Properties predicted by machine learning

amorphous Si44Al28La15Zr13 oxide | ML-r2SCAN+rVV10 (remark: a learned potential made the glass) | ΔE_form -3.25 eV atom⁻¹